1. amorphous Zr55Ta45 oxide: ML-DFT (r2SCAN) (remark: a learned potential made the glass) static dielectric constant 21.6